Estimates from a network trained on simulations for possibly hypothetical materials (not calculations):

Y3HfV2O9 (space group #21) / ML-r2SCAN / Young's modulus 208 GPa
Mg3Cu2IrIn3 (space group #1) / ML-r2SCAN / resistivity times mean free path along best axis 14.2 ×10⁻¹⁶ Ω m²